Surrogate-model predictions

When the TiSi (110)–Cu (111) interface is calculated with ML-predicted r²SCAN+rVV10 (remark: this method has passed no lab check, and failed one on pairs that react), the interfacial work of separation is 2.71 J/m2.
When Pm-3m Ca3PN (110) deposited on P2_1/c As2S3 (010) is calculated with ML-predicted r²SCAN+rVV10, the interfacial work of separation is 0.75 J/m2.
When Pm-3m Pd3Sn (111) deposited on P4/nmm InBi (102) is calculated with ML-predicted r²SCAN+rVV10, the interfacial work of separation is 1.6 J/m2.
We ran ML-predicted r²SCAN+rVV10 on Pnma Cr3C(011) on P63/mmc Os(10-10) and found that its interfacial work of separation is 6.33 J/m2.